Rough figures, taken from calculations and perturbed at random

{"formula": "HfZrO4", "sg": "Pc", "case": "Y on Zr's site next to Y on Zr's site, an ordered alloy", "xc": "approximate HSE", "association energy ((Y_Zr-Y_Zr)⁰ from Y_Zr⁰ + Y_Zr⁰, energy released on pairing) [eV]": 0.9}
{"formula": "α-Al2O3", "sg": "R-3c", "case": "F on O's site next to Ga on Al's site", "xc": "approximate HSE", "association energy (Fermi level at the valence band maximum, energy released on pairing) [eV]": -0.27}
{"formula": "2H-WSe2", "case": "(Nb_W–Va_W) defect complex", "xc": "approximate HSE", "association energy (neutral defects, energy released on pairing) [eV]": 0.8}
{"formula": "cubic In2O3", "case": "(Ga_In–H_i) defect complex", "xc": "approximate HSE", "association energy ((Ga_In-H_i)¹⁺ from Ga_In⁰ + H_i¹⁺, energy released on pairing) [eV]": 0.39}
{"formula": "diamond cubic Si", "case": "(Te_Si–Va_Si) defect complex", "xc": "approximate HSE", "association energy (neutral defects, energy released on pairing) [eV]": 2.6}
{"formula": "orthorhombic HfO2", "sg": "#29", "case": "(La_Hf–H_i) defect complex", "xc": "approximate HSE", "remark": "the host may rearrange around La_Hf–H_i(+2); the host may rearrange around La_Hf(+2)", "association energy (Fermi level at the host's own trapped hole's level, energy released on pairing) [eV]": 0.01}
{"formula": "cubic BAs", "case": "(Si_As–Si_As) defect complex", "xc": "approximate HSE", "association energy ((Si_As-Si_As)¹⁻ from Si_As¹⁻ + Si_As¹⁻ + h⁺, energy released on pairing) [eV]": 0.01}
{"formula": "β-SiC", "case": "(B_Si–P_Si) defect complex", "xc": "approximate HSE", "association energy (Fermi level at the conduction band minimum, energy released on pairing) [eV]": 0.72}